Properties predicted by machine learning for real and hypothetical materials (not simulated directly):

Calculations on Ga$_{4}$Ti$_{2}$Zr$_{3}$ (I4$_{1}$/amd) with ML-DFT-r2SCAN yield an elastic constant (C66) of 106.8 GPa.